Machine-learning estimates, not calculations

P6/mmm LaGa2(10-12)/P6/mmm HfB2(10-11) was studied in ML-predicted r²SCAN+rVV10, where its W_sep equals 2.33 J/m2. Within ML-predicted r²SCAN+rVV10, Pm-3n Cr3Si(110)/Fm-3m RbI(110) (remark: this method failed a lab check: work of separation) is found to have a W_sep of 0.58 J/m2. Fm-3m Ar(110)/P63mc GaN(11-20) was studied in ML-predicted r²SCAN+rVV10, where its W_sep equals 0.16 J/m2. Within ML-predicted r²SCAN+rVV10, P63/mmc PdTe(10-10)/C2/m Sr2Ru3O10(100) is found to have a W_sep of 0.73 J/m2. Within ML-predicted r²SCAN+rVV10, Pnma Cr3C2(001)/Pnma SrRuO3(010) is found to have a W_sep of 4.97 J/m2. Within ML-predicted r²SCAN+rVV10, P63/mcm Ti5Si3(10-10)/P63/mmc Ta3AlC2(0001) is found to have a W_sep of 4.92 J/m2. Within ML-predicted r²SCAN+rVV10, F-43m TiPtSn(100) on R-3m KPrS2(10-14) is found to have a W_sep of 1.08 J/m2. Ru(0001) on N-ended Ta2N(−12−11) (ε-Fe2N structure) was studied in ML-predicted r²SCAN+rVV10 (remark: this method has passed no lab check, and failed one on pairs that react), where its W_sep equals 4.46 J/m2. Within ML-predicted r²SCAN+rVV10, Imm2 Cu2GeTe3(121)/P63/mmc Ti3Al(10-10) is found to have a W_sep of 2.99 J/m2. Within ML-predicted r²SCAN+rVV10, Fm-3m InTe(111)/P-3m1 Pd3P2S8(0001) (remark: this method failed a lab check: work of separation) is found to have a W_sep of 0.29 J/m2. Cmcm ScGe(010) on C2/m As2Te3(001) was studied in ML-predicted r²SCAN+rVV10 (remark: this method failed a lab check: work of separation), where its W_sep equals 1.51 J/m2. Within ML-predicted r²SCAN+rVV10, Cmcm ScSi(010)/I-42m Cu2HgGeS4(110) (remark: this method failed a lab check: work of separation) is found to have a W_sep of 1.92 J/m2. Within ML-predicted r²SCAN+rVV10, Ca(111)/ζ-Fe2N-type Mo2C(101) (remark: this method has passed no lab check, and failed one on pairs that react) is found to have a W_sep of 2.43 J/m2. Within ML-predicted r²SCAN+rVV10, P-6m2 LiPd(10-10)/P-3m1 Ge2Sb2Te5(0001) (remark: this method failed a lab check: work of separation) is found to have a W_sep of 1.43 J/m2. C2/m CuAl(10-1)/Pm-3m ScPd3(100) was studied in ML-predicted r²SCAN+rVV10, where its W_sep equals 3.81 J/m2. Within ML-predicted r²SCAN+rVV10, Pm-3m VIr3(100)/Pna21 CdP2(100) (remark: this method failed a lab check: work of separation) is found to have a W_sep of 2.99 J/m2. F-43m ZnSe(110)/P63/mmc LiO(10-12) was studied in ML-predicted r²SCAN+rVV10, where its W_sep equals 0.7 J/m2. Within ML-predicted r²SCAN+rVV10, I4/mcm TlInSe2(100)/P63/mmc SrAgP(10-10) is found to have a W_sep of 0.68 J/m2. Fm-3m Ir(111)/C2/c Ta2O5(100) was studied in ML-predicted r²SCAN+rVV10 (remark: this method failed a lab check: work of separation), where its W_sep equals 1.6 J/m2. Pm-3m YAg(110)/P63/mmc Ti(10-11) was studied in ML-predicted r²SCAN+rVV10, where its W_sep equals 2.76 J/m2. Within ML-predicted r²SCAN+rVV10, CoAl(110)/Sr-ended orthorhombic perovskite-type SrZrO3(010) (remark: this method failed a lab check: a work of adhesion's change between two substrates) is found to have a W_sep of 0.96 J/m2. Im-3m Mo(100)/P4mm BaTiO3(100) was studied in ML-predicted r²SCAN+rVV10 (remark: this method failed a lab check: work of separation), where its W_sep equals 2.69 J/m2. P-3m1 Ag2F(01-11) on R-3m RbYS2(10-14) was studied in ML-predicted r²SCAN+rVV10 (remark: this method failed a lab check: work of separation), where its W_sep equals 0.87 J/m2. Within ML-predicted r²SCAN+rVV10, F-43m BeTe(111)B/P-3m1 Mg3Sb2(0001) is found to have a W_sep of 0.9 J/m2.